Machine-learning estimates, not calculations

α-GaN, vacancy–indium complex (VGa–InGa) | ML-predicted HSE | pair binding energy (energy released on pairing) for In_Ga[0] + v_Ga[0] ⇌ (In_Ga-v_Ga)[0]: 0.11 eV
rutile GeO₂, nitrogen–strontium complex (Nᵢ–Sr_Ge) | surrogate HSE | pair binding energy (energy released on pairing) for EF at midgap: 1.58 eV
C (Fd-3m), Hf on C's site next to interstitial H | ML-predicted HSE | pair binding energy (energy released on pairing) for Hf_C[0] + Hᵢ[1-] ⇌ (Hf_C-Hᵢ)[1-]: 0.46 eV
CuAu-type InGaAs₂, sulfur–hafnium complex (SAs–HfGa), ordered mixed crystal | ML-predicted HSE | pair binding energy (energy released on pairing) for EF at the VBM: -0.3 eV